Surrogate-model predictions

compound; symmetry; system; method; remark; result
monoclinic gallia; -; defect pair of nitrogen in an interstitial position and chlorine replacing oxygen (N_i–Cl_O); ML-HSE06; shallow levels aren't counted; transition level above valence band (+3/+2) 0.74 eV
ferroelectric orthorhombic hafnium dioxide; -; defect pair of calcium replacing hafnium and silver replacing hafnium (CaHf–AgHf); surrogate HSE06; -; binding energy (positive if they attract) (between neutral defects) 0.94 eV
wurtzite gallium(III) nitride; P63mc, #186; defect pair of yttrium replacing gallium and chlorine replacing nitrogen (YGa–ClN); surrogate HSE06; -; binding energy (positive if they attract) (Cl_N(0) + Y_Ga(0) → Cl_N–Y_Ga(0)) 0.14 eV
4H-silicon carbide; -; defect pair of phosphorus replacing silicon and aluminum replacing carbon (PSi–AlC); ML-predicted HSE06; -; binding energy (positive if they attract) (Al_C(-1) + P_Si(+1) → Al_C–P_Si(0)) 1.36 eV
fluorite-type calcium fluoride; Fm-3m, #225; chromium diffusing interstitially, charge state +3; ML-r2SCAN; -; migration barrier 2.17 eV
bulk 2H-tungsten diselenide; P63/mmc, #194; iron diffusing interstitially, charge state 0; estimated r2SCAN; -; migration barrier 1.05 eV
zinc-blende InP; F-43m; Li on In's site next to a vacancy of In; estimated HSE06; shallow levels aren't counted; transition level below conduction band (-1/-2) 0.57 eV
beta-silicon nitride; -; defect pair of yttrium replacing silicon and lithium replacing silicon (YSi–LiSi); ML-HSE06; shallow levels aren't counted; transition level above valence band (-2/-3) 2.77 eV
IGZO; P2/m, #10; defect pair of lanthanum replacing indium and arsenic replacing gallium (LaIn–AsGa), ordered alloy structure; estimated HSE06; -; binding energy (positive if they attract) (Fermi level at the conduction band's bottom) 0.18 eV
hexagonal lanthanum(III) oxide; -; defect pair of zirconium replacing lanthanum and calcium replacing lanthanum (ZrLa–CaLa); ML-estimated HSE06; -; binding energy (positive if they attract) (Ca_La(-1) + Zr_La(+1) → Ca_La–Zr_La(0)) 0.31 eV
corundum (aluminium oxide); -; defect pair of manganese in an interstitial position and an aluminum-site vacancy (Mn_i–V_Al); ML-HSE06; -; binding energy (positive if they attract) (v_Al(-3) + Mn_i(+2) → v_Al–Mn_i(-1)) 4.19 eV
rutile TiO2; P42/mnm; Al on Ti's site next to C on O's site; surrogate HSE06; -; binding energy (positive if they attract) (Al_Ti(-1) + C_O(+6) → Al_Ti–C_O(+5)) 1.01 eV
quartz (silicon dioxide); P3221, #154; defect pair of sodium in an interstitial position and hydrogen in an interstitial position (Na_i–H_i); ML-HSE06; shallow levels aren't counted; transition level above valence band (+2/0) 3.68 eV
zinc-blende GaSb; F-43m; Y on Ga's site next to interstitial Be; ML-HSE06; -; binding energy (positive if they attract) (Y_Ga(0) + Be_i(0) → Y_Ga–Be_i(0)) 0.26 eV
argutite (germanium oxide); -; defect pair of potassium in an interstitial position and tin replacing germanium (K_i–Sn_Ge); surrogate HSE06; -; binding energy (positive if they attract) (between neutral defects) 0.05 eV
ordered zinc blende SiGe; F-43m, #216; bismuth diffusing interstitially, charge state -1; ML-estimated HSE06; -; migration barrier 1.31 eV
diamond cubic silicon; Fd-3m, #227; defect pair of nickel in an interstitial position and copper in an interstitial position (Ni_i–Cu_i); ML-HSE06; -; binding energy (positive if they attract) (Cu_i(+1) + Ni_i(0) → Cu_i–Ni_i(+1)) 0.12 eV
hcp cobalt; P63/mmc, #194; diffusion of cobalt-site strontium via cobalt vacancies; ML-r2SCAN; -; migration barrier 1.58 eV
monoclinic ZrO2; P21/c; Ag on Zr's site next to Ga on Zr's site; ML-estimated HSE06; -; binding energy (positive if they attract) (Ag_Zr(0) + Ga_Zr(0) → Ag_Zr–Ga_Zr(0)) 1.13 eV
2H-molybdenum(IV) sulfide; -; defect pair of niobium replacing molybdenum and lanthanum replacing molybdenum (NbMo–LaMo); estimated HSE06; shallow levels aren't counted; transition level above valence band (0/-1) 0.44 eV
In2O3; Ia-3; W migration by the interstitial mechanism, bixbyite, charge +2; ML-predicted HSE06; -; migration barrier 1.93 eV
zinc blende gallium(III) arsenide; -; defect pair of magnesium replacing gallium and lanthanum replacing gallium (MgGa–LaGa); ML-HSE06; -; binding energy (positive if they attract) (La_Ga(0) + Mg_Ga(-1) → La_Ga–Mg_Ga(-1)) 0.02 eV
MgO; Fm-3m; interstitial H next to interstitial H; ML-HSE06; shallow levels aren't counted; transition level above valence band (+2/0) 3.77 eV
bcc tungsten; Im-3m, #229; diffusion of tungsten-site boron via tungsten vacancies; surrogate r2SCAN; -; migration barrier 1.82 eV